ML estimates for materials that may not exist (not calculations)

[ML-r²SCAN+rVV10] Ir(111) on Al2SiO5(101) (andalusite structure) (remark: this method failed a lab check): work of separation = 0.88 J/m²
[ML-r²SCAN+rVV10] TaAsO4F2 (P21/c): shear modulus = 36.7 GPa
[ML-r²SCAN+rVV10 with HSE06 band edges] Al(111) contact to 1L-SnSe₂ (remark: this method failed a lab check): electron barrier = 0.43 eV
[ML-r²SCAN] PaZrOs (P3m1), (10-12) surface: surface energy = 1.57 J/m²
[ML-r²SCAN] largely disordered Ru3Ga on amorphous HfO2 (remark: a learned potential made the glass): unrelaxed work of separation = 1.55 J/m²
[ML-r²SCAN+rVV10] LuNi(OH)₂ bilayer (remark: this method failed a lab check): work of separation = 0.720 J/m²
[ML-r²SCAN] Zr2Al3Sb3PbO18 (P-1) (remark: without LO-TO splitting): highest zone-center phonon frequency = 806 cm⁻¹
[ML-r²SCAN] La14GaNi7Ru22 (R-3m), (20-25) surface: adsorption energy of H by r2SCAN = -0.95 eV
[ML-r²SCAN+rVV10] tetragonal ZnSnAs₂(110)/rock-salt NaI(110), fit 3 (remark: this method failed a lab check): work of separation = 0.39 J/m²
[ML-HSE] Rb₂CaCeS₄ (P2/m), (001)-oriented surface, from the bulk band edges: ionization potential = 2.87 eV
[ML-r²SCAN] TlKV₂O₆ (C2/c): mean electron effective mass = 5.5 electron masses
[ML-r²SCAN] ErTmH2Se2O2 (Pnma) (remark: without LO-TO splitting): highest zone-center phonon frequency = 3204 cm⁻¹